Estimates, from a fitted model

For each compound: ML-estimated C_12 [GPa]; ML-estimated energy of formation [eV/atom]; ML-estimated bulk modulus [GPa]; ML-estimated hardness [gigapascals]; ML-estimated highest zone-centre phonon frequency [cm-1]
Mg₀.₅Nb₀.₅PbO₃: 84, -2.23, 115, 6.0, 796
AlTe₉As₇: 21.3, -0.14, 38.6, 1.06, 235
Fe₀.₈Mn₀.₂Pt: 96, -0.29, 207, 3.59, 250
HoCrIn₄Ge₂: 50, -0.28, 70, 2.21, 237
HoKZn₂F₈: 49.0, -3.29, 63, 2.31, 551
B₂AsMo₅: 170, -0.34, 268, 13.7, 558
SmTlS2: 25.1, -1.65, 45.9, 1.66, 242
K11TiTl3F24: 19.9, -2.80, 31.3, 1.03, 539
Mg4Si3O10: 81, -3.23, 138, 10.6, 1018
F₂: 3.57, -0.22, 4.01, 0.52, 1108
LiNbS₃: 25.5, -1.17, 51, 2.16, 446
Al₂Ca₃Fe₄Ge₃O₁₈: 93, -2.45, 133, 8.6, 878
Rh₀.₇₅Ir₀.₂₅: 204, -0.01, 289, 1.25, 229
CeZrTi: 39.6, -0.05, 56, 1.72, 233
F₆Se: 3.35, -1.62, 6.9, 0.95, 836
Ag0.99Bi0.01: 90, 0.00, 103, 1.18, 167